Rough figures, taken from calculations and perturbed at random

Crystal, Space group, System, Functional, Result
baddeleyite-type hafnium oxide, -, sulfur-on-oxygen substitution next to a zirconium-on-hafnium substitution (S(O)–Zr(Hf)), approximate HSE06, binding energy (positive if they attract) (S_O(+2) + Zr_Hf(0) → S_O–Zr_Hf(+2)) 0.1 eV
4H-SiC, P63mc, "vanadium (V, which isn't a vacancy) on Si's site next to interstitial H", approximate HSE06, binding energy (positive if they attract) (vanadium_Si(-1) + H_i(+1) → vanadium_Si–H_i(0)) 1.55 eV